Surrogate-model predictions

When an interstitial Co atom directly beside the Ni_i defect in 4H-SiC is calculated with estimated HSE06, the complex binding energy, Co_i(0) + Ni_i(0) → Co_i–Ni_i(0) is 0.79 eV.